Machine-learning estimates, not calculations

estimated r2SCAN+rVV10 predicts that tetragonal Hf2Ge (112)/hexagonal hafnium (0001) has a work of separation of 4.1 J/m².
estimated r2SCAN+rVV10 predicts that orthorhombic Rb2PtS2 (001)/tetragonal barium peroxide (001) has a work of separation of 0.4 J/m².
estimated r2SCAN+rVV10 gives Cmcm Pd3Te2(021) on Pm-3m LuMg(110) a work of separation of 3 J/m².
estimated r2SCAN+rVV10 predicts that the Al3Sc (111)/Si-terminated caesium chloride-structured ruthenium monosilicide (111) interface (remark: this method has passed no lab check, and failed one on pairs that react) has a work of separation of 2.6 J/m².
estimated r2SCAN+rVV10 predicts that orthorhombic LaRh (010)/orthorhombic platinum digermanide (010) has a work of separation of 2.3 J/m².
estimated r2SCAN+rVV10 gives β-TeO3 (11-20)/tetragonal copper zinc germanium sulfide (001) a work of separation of 1 J/m².
estimated r2SCAN+rVV10 predicts that Fm-3m NaF(100) on P4/nmm LaCuOS(001) has a work of separation of 0.5 J/m².
estimated r2SCAN+rVV10 predicts that tetragonal Mn2Au (103)/hexagonal Hf3Al3C5 (0001) has a work of separation of 2.7 J/m².
estimated r2SCAN+rVV10 predicts that rhombohedral nickel subsulfide (10-11)/cubic potassium zinc fluoride (100) (remark: this method failed a lab check: work of separation) has a work of separation of 0.7 J/m².
estimated r2SCAN+rVV10 predicts that the iridium (001)/tantalum nitride (10−11) (ε-TaN type) interface (remark: this method has passed no lab check, and failed one on pairs that react) has a work of separation of 4.3 J/m².
estimated r2SCAN+rVV10 gives orthorhombic lanthanum scandate (001)/hexagonal molybdenum disulfide (0001) a work of separation of 0.4 J/m².
estimated r2SCAN+rVV10 gives rutile ruthenium dioxide (110)/cubic Ir3Ge7 (100) a work of separation of 2.2 J/m².
estimated r2SCAN+rVV10 predicts that cubic LaRu2 (111)/L12 trinickel silicide (111) has a work of separation of 2.9 J/m².
estimated r2SCAN+rVV10 predicts that cubic lead sulfide (100)/hexagonal YCuO2 (11-22) has a work of separation of 0.8 J/m².
estimated r2SCAN+rVV10 gives orthorhombic CaAg (010)/cubic HoTl (100) a work of separation of 1.6 J/m².
estimated r2SCAN+rVV10 gives Pm-3m ThTe(110) on Pmc21 ScAlN2(110) [wurtzite (10-10)] (remark: this method failed a lab check: work of separation) a work of separation of 1.6 J/m².
estimated r2SCAN+rVV10 predicts that P6/mmm AlB2(0001) on R3m GeTe(11-20) (remark: this method failed a lab check: work of separation) has a work of separation of 0.9 J/m².
estimated r2SCAN+rVV10 predicts that P63/m Nb3Te4(10-10) on Fm-3m ZrO2(111) (remark: this method failed a lab check: work of separation) has a work of separation of 1.1 J/m².
estimated r2SCAN+rVV10 gives rhombohedral trinickel diselenide (01-12)/rhombohedral RbLuSe2 (0001) (remark: this method failed a lab check: work of separation) a work of separation of 0.4 J/m².
estimated r2SCAN+rVV10 gives cubic MgPd (110)/orthorhombic aluminum tantalate (001) (remark: this method failed a lab check: work of separation) a work of separation of 1.2 J/m².
estimated r2SCAN+rVV10 predicts that fcc aluminum (100)/cubic cesium bromide (110) (remark: this method failed a lab check: work of separation) has a work of separation of 0.3 J/m².
estimated r2SCAN+rVV10 predicts that hexagonal nickel nitride (0001)/tetragonal lanthanum oxyfluoride (100) (remark: this method failed a lab check: work of separation) has a work of separation of 1.1 J/m².
estimated r2SCAN+rVV10 gives tetragonal Nb5Se4 (110)/antifluorite dirhodium phosphide (111) a work of separation of 1.7 J/m².
estimated r2SCAN+rVV10 predicts that Pm-3n Nb3Ge(100) on I4/mmm Sr2TiO4(001) (remark: this method failed a lab check: work of separation) has a work of separation of 1.5 J/m².